Surrogate-model predictions

formula  method  remark  interfacial work of separation [J/m2]
Fd-3m TiW(111) [bcc (111)] on P-3m1 PtTe2(0001)  estimated r2SCAN+rVV10  -  2.8
Al(100) (Fm-3m) on AgAlS2(110) (I-42d)  estimated r2SCAN+rVV10  this method failed a lab check: work of separation  0.8
P63/mmc Nb2AlC(0001) on I4/mmm SrGa4(101)  estimated r2SCAN+rVV10  -  3.4
Fm-3m Ir(100) on Pm-3m HoTl(111)  estimated r2SCAN+rVV10  -  4.3
Ccce AuSn4(010) on Pm-3m SrHg(110)  estimated r2SCAN+rVV10  -  1.3
SnO2(100) (P4_2/mnm) on BeTe(110) (F-43m)  estimated r2SCAN+rVV10  -  1.1
interface between W(110) and In2O3(11−20) (corundum type)  estimated r2SCAN+rVV10  this method failed a lab check: a work of adhesion's change between two substrates  3.2
Ccce AuSn4(010) on Pnnm PtGe2(010)  estimated r2SCAN+rVV10  -  1.3
Fm-3m InTe(100) on R-3m PtCoO2(0001)  estimated r2SCAN+rVV10  -  3.3
Ti3SiC2(0001) (P6_3/mmc) on Cu3Sn(100) (Pmmn)  estimated r2SCAN+rVV10  -  3.6
CdSnP2(110) (I-42d) on Na2HgO2(110) (I4/mmm)  estimated r2SCAN+rVV10  -  0.5
P63/mcm Zr5Si3(0001) on P4/mmm CoPt(101)  estimated r2SCAN+rVV10  -  3.8